The numbers that follow are not calculations or measurements: all are machine-learned estimates of what the specified method would give. Some random noise has been added.

The estimated DFT (r2SCAN) functional places the interface segregation energy (lowest-energy interface site minus semiconductor bulk site) for a substitutional silicon atom at the interface of amorphous Ho₀.₇Si₀.₃O₁.₄₁N₀.₁₆ on Ge(001) (remark: an idealized interface; a learned potential made the glass) at -1.80 eV.
For a system consisting of a single carbon interstitial at the interface that Si(111) forms with VIr (remark: an idealized interface), the estimated DFT (r2SCAN) interfacial segregation energy is -1.9 eV.
The value we adopt for the estimated DFT (r2SCAN) bulk-to-interface transfer energy (dopant energy at the best interface site minus that in the semiconductor) of tin substituting for Si at the buried interface of Mo₃Si-covered Si(110) (remark: an idealized interface) is -0.68 eV.
Based on estimated DFT (r2SCAN), the interface segregation energy (referenced to the dopant inside the semiconductor, negative if the best interface site attracts it) for a substitutional boron atom at the Si(111) face beneath a layer of Ga (remark: an idealized interface) is estimated at -0.7 eV.
Modelling the Ge_Si substitutional defect at the boundary between Si(111) and a film of LaB₆ (remark: an idealized interface) with estimated DFT (r2SCAN), one finds that the interface segregation energy (lowest-energy interface site minus semiconductor bulk site) is 0.25 eV.
In the case of an extra scandium atom between lattice sites at the plane of contact between Ni₂Si and Ge(001) (remark: an idealized interface), the segregation energy from estimated DFT (r2SCAN) is -2.7 eV.
We consider the TiGa₃ (relaxed from COD 1533859)/Si(001) heterointerface hosting nickel at an interstitial site (remark: an idealized interface), for which the estimated DFT (r2SCAN) segregation energy is about -0.98 eV.
Question: For substitutional selenium at the plane of contact between Ni₃Sn₄ and Ge(110) (remark: an idealized interface), what is the segregation energy (minimum dopant energy over interface sites minus its energy within the semiconductor) in estimated DFT (r2SCAN)? Answer: -1.70 eV.
In estimated DFT (r2SCAN), the solute segregation energy (energy with the dopant at its preferred interface site less that with it in the semiconductor) associated with bismuth on the Si sublattice at the interface that Si(001) forms with amorphous La₀.₈Si₀.₂O₁.₆ (remark: an idealized interface; a learned potential made the glass) is -0.26 eV.
The segregation energy (final minus initial energy as the dopant leaves the semiconductor interior for the best interface site) that estimated DFT (r2SCAN) assigns to silicon occupying one Ge site in the interfacial region of Ca₂In/Ge(110) (remark: an idealized interface) is 0.16 eV.
Property: solute segregation energy (energy with the dopant at its preferred interface site less that with it in the semiconductor); system: an interface between Ta₅Si₃ (relaxed from COD 1528331) and Si(111) containing an extra hydrogen atom between lattice sites (remark: an idealized interface); estimated DFT (r2SCAN) value: -1.7 eV.
For the best-site segregation energy for the Zr₅Ge₃ (Mn5Si3 type)/Si(111) interface with a single fluorine interstitial (remark: an idealized interface), the estimated DFT (r2SCAN) value is -2.31 eV.
For reference, the estimated DFT (r2SCAN) energy of segregation (dopant at the optimal interface site minus dopant in the semiconductor) for a substitutional nitrogen atom at the interface of Si(111) with an overlayer of VGe₂ (CrSi2 type) (remark: an idealized interface) is -2.1 eV.
Entry for the tellurium-on-Si substitution in the interfacial region of Nb (bcc)/Si(001) (remark: an idealized interface): estimated DFT (r2SCAN) minimum segregation energy (interface minus semiconductor interior, at the most favourable site) = -1.9 eV.
We consider one sodium atom in an interstitial position at an interface site in the amorphous Ho₂Si₂O₇/Si(001) stack (remark: an idealized interface; a learned potential made the glass), for which the estimated DFT (r2SCAN) segregation energy (minimum dopant energy over interface sites minus its energy within the semiconductor) is -4.2 eV.
Q: What is the estimated DFT (r2SCAN) best-site segregation energy for an interface between TiPt₈ (relaxed from COD 1522696) and Si(110) containing an interstitial hydrogen atom (remark: an idealized interface)? A: -1.2 eV.
